a-Ge$_{24}$Se$_{53}$Te$_{23}$ by ML-HSE (remark: a learned potential made the glass) => estimated band gap excluding tail states 1.9 eV
SrTi$_{0.75}$Hf$_{0.25}$O$_3$/CaZrO$_3$ (substrate: SrTiO$_3$(001)) by an ML model of a dielectric-dependent hybrid + SOC (remark: this method failed a lab check) => E$_c$(second layer) - E$_c$(first layer) 2.1 eV
monoclinic Dy$_4$BAs$_2$ (C2/m) by ML-r²SCAN => G-modulus 47 GPa
Ni(111) on Mo-ended MoC(0001) (tungsten carbide structure) by ML-r²SCAN+rVV10 (remark: this method failed a lab check) => work of interfacial separation per unit area 5.0 J/m2
hexagonal lanthanum nickel phosphide (LaNiP) (P6$_3$/mmc), neutral La monovacancy, La-rich conditions by ML-r²SCAN+rVV10 => E$_{form}$ 4.3 eV
CaLa3YSc3Ga16 (R-3m) by ML-r²SCAN => G-modulus 50 GPa
cubic copper zirconium oxide (CuZr$_2$O$_4$) (Fd$\bar{3}$m) by ML-r²SCAN => room-temperature resistivity 106 μΩ cm
Zn3PC6N2 (Cmcm), (110) surface by ML-r²SCAN => specific surface energy 0.5 J/m2
tetragonal scandium magnesium cobalt boride (Sc$_2$MgCo$_5$B$_2$) (P4/mbm) by ML-r²SCAN => formation energy from the elements -0.3 eV/atom
tetragonal LuOAt (P4/nmm) by ML-HSE06, on the structure from r²SCAN+U+rVV10 => optical dielectric constant 5.0
Ba5ScSi4S15 (Cm), neutral S vacancy, S-rich by ML-r²SCAN => E$_{form}$ -0.2 eV
monoclinic RhGeS (P2$_1$/c) by ML-r²SCAN => estimated E$_{gap}$ 0.5 eV
orthorhombic Zr$_3$CBi (Cmcm), zirconium–carbon anti-site defect pair, charge: 0 by ML-r²SCAN => site-exchange energy for two neighboring atoms 6.4 eV
monoclinic NdCrOS$_2$ (C2) by ML-r²SCAN => average electron effective mass 1.1 m_e
VTe$_2$/WSSe monolayer (Se side down) junction by ML-r²SCAN+rVV10 with HSE06 band edges (remark: this method failed a lab check) => electron injection barrier 1.5 eV
Ga$_{0.4375}$In$_{0.5625}$As/Ga$_{0.9375}$In$_{0.0625}$As (substrate: AlAs$_{0.55}$Sb$_{0.45}$(001)) by ML-HSE06 + SOC (remark: this method failed a lab check) => E$_v$(first layer) - E$_v$(second layer) -0.1 eV